# Surrogate-model predictions for known or invented materials

[ML-DFT-r2SCAN] LiIn2Sn (space group P4mm): Im ε_inter at ħω = 5 eV = 1.8